# Output of a DFT surrogate for materials that may not exist (not first-principles results)

- HfMg₂Se₆ [R-3m, rhombohedral]: ML-r2SCAN meta-GGA ΔHf -1.05 eV atom⁻¹
- NbS₃ [P2₁/c, monoclinic], P-on-S substitution (PS): ML-r2SCAN+rVV10 with HSE06 band edges (remark: further charges may be stable) (1-/0) acceptor level above the valence band 0.92 eV
- InP/a-Zr₀.₇Zn₀.₃O₁.₂₄N₀.₃₁ interface: ML-r2SCAN with hybrid band edges (remark: a learned potential made the glass; this method failed a lab check) conduction band offset (barrier for electrons) 1.78 eV
- LiIrMg₄Si₂ [P-6m2, hexagonal]: ML-r2SCAN meta-GGA (remark: without LO-TO splitting) top zone-centre optical mode 410 cm^-1
- PdAg₃Cu₈La [P4/mmm, tetragonal]: ML-r2SCAN meta-GGA electron-phonon resistivity at 300 K 11.8 μΩ·cm
- Na₃MnCO₇As [P2₁/m, monoclinic]: ML-r2SCAN+U and HSE06 static dielectric constant ε0 7.2
- NaCs₂H₂I [P4/mmm, tetragonal]: ML-HSE06 hybrid DFT estimated VBM–CBM gap 3.80 eV
- Ca3Zn2GeAu2S8 [P-4], at 300 K: ML-r2SCAN meta-GGA phonon thermal conductivity of the isotopically pure crystal 0.54 W/(m·K)
- Zn₃Te₄O₁₁ [R-3, rhombohedral], (11-20) facet: ML-r2SCAN meta-GGA ionisation energy 6.41 eV
- Mg(TiO)2(LiO4)2 [Fdd2]: ML-HSE06 hybrid DFT estimated VBM–CBM gap 4.06 eV
- cubic LiI(110)/tetragonal SrS₂(112) interface: ML-r2SCAN+rVV10 (remark: this method failed a lab check) interfacial work of separation 0.64 J/m^2
- TaZrSiBO₈ [I-4m2, tetragonal], (001) facet: ML-r2SCAN meta-GGA ionisation energy 7.80 eV
- AlGaSr₂Se₅ [Cmc2₁, orthorhombic], Mg-on-Ga substitution (MgGa): ML-r2SCAN+rVV10 with HSE06 band edges (remark: further charges may be stable) (1-/0) acceptor level above the valence band 0.42 eV
- Sn₂CrHf [Pbam, orthorhombic]: ML-r2SCAN meta-GGA estimated VBM–CBM gap 0.00 eV
- VCa₃N₃ [Cmcm, orthorhombic], C-on-N substitution (C_{N}): ML-r2SCAN with HSE06 band edges (remark: further charges may be stable) (1-/0) acceptor level above the valence band 0.85 eV
- InₓGa₁₋ₓAs (x = 0.0625)/Al₀.₇₅Ga₀.₂₅As₀.₅P₀.₅ interface on a (001) GaAs substrate: ML-HSE06 + SOC (remark: this method failed a lab check) valence band offset (In₀.₀₆₂₅Ga₀.₉₃₇₅As relative to Al₀.₇₅Ga₀.₂₅As₀.₅P₀.₅) 0.63 eV
- Sc₃N [R3m, rhombohedral]: ML-r2SCAN meta-GGA shear modulus G 45.9 GPa
- a-IGZO (In:Ga:Zn = 59:29:12): ML-r2SCAN+rVV10 (remark: a learned potential made the glass) mass density ρm 6.33 g/cm³
- MoGeSiP₆ [P1, triclinic], Mo and Si on each other's sites, charge: 0: ML-r2SCAN+rVV10 defect formation energy E_form of a closely spaced antisite pair 3.40 eV
- Ag2MgCoF6 [P21/c]: ML-r2SCAN+U and HSE06 ion-clamped dielectric constant 2.60
- cubic CaSe(100)/hexagonal VB₂(10-12) interface: ML-r2SCAN+rVV10 (remark: this method failed a lab check) interfacial work of separation 1.49 J/m^2
- amorphous Y43La31Si26 oxynitride with 31% N: ML-r2SCAN meta-GGA (remark: a learned potential made the glass) estimated E_gap (incl. tail states) 2.95 eV
- Mg₂SeS [R-3m, rhombohedral]: ML-r2SCAN+rVV10 bulk elastic modulus 75 GPa
- amorphous Fe-B-Ge alloy (21 at.% B and 15 at.% Ge, balance Fe): ML-r2SCAN meta-GGA (remark: a learned potential made the glass) mass density ρm 7.38 g/cm³